Formula; Space group; Theory; Estimated surface band gap [eV]
(101)-oriented HgYF4 surface; I4/mcm; ML-r2SCAN; 1.96